amorphous As39Sb15Se46; ML-r²SCAN+D3 (remark: a learned potential made the glass); estimated Eg (without band tails): 1.5 eV
MgCdTe2 (R3m, no. 160); ML-HSE06+D3; electronic contribution to the dielectric constant: 6.0
CaSm2Hg3C12 (P6/mmm, no. 191); ML-r²SCAN+rVV10 (remark: 4f levels left out); estimated electronic band gap: 0.0 eV
amorphous La84Ta16 oxide; ML-r²SCAN+rVV10 (remark: a learned potential made the glass); density: 6.6 g cm⁻³
scheelite-type LiYF4(101) with a Cu3Au(111) overlayer; ML-r²SCAN+rVV10 with HSE06 band edges; Schottky barrier to the conduction band: 4.4 eV
InAs/In0.25Ga0.75As0.75Sb0.25 heterojunction grown on In0.4375Al0.5625As(001); ML-HSE06+SOC (remark: this method failed a lab check); conduction band offset (In0.25Ga0.75As0.75Sb0.25 relative to InAs): 0.4 eV
LiInZr3O8 (P3m1); ML-HSE06 hybrid DFT; electronic contribution to the dielectric constant: 3.9
CoSi2(110)/ML PbI2 contact; ML-r²SCAN+rVV10; unrelaxed separation energy per unit area: 0.2 J/m²